Within ML-r2SCAN+rVV10, orthorhombic BrCuO3 (space group Pna21, no. 33) is found to have a modulus of elasticity in shear of 21 GPa.
Within ML-r2SCAN+U+rVV10, rhombohedral ZnMn3O7 (space group R-3, no. 148) is found to have a modulus of elasticity in shear of 50 GPa.
Within ML-DFT-r2SCAN, Cd2FePt3 (space group R-3m) is found to have a modulus of elasticity in shear of 61 GPa.
Mn3SiS2F6 (space group C2) was studied in ML-r2SCAN+U, where its modulus of elasticity in shear equals 23 GPa.